A fitted model's guesses for possibly hypothetical materials (not simulated directly).

ML-r2SCAN+rVV10 predicts that Ta (110) on Ba2NF (10-14) (remark: this method failed a lab check) has an ideal work of separation of 1.80 J/m².

ML-r2SCAN+rVV10 predicts that Sb2Te3 (0001) on Ca4P2O (001) (remark: this method failed a lab check) has an ideal work of separation of 0.49 J/m².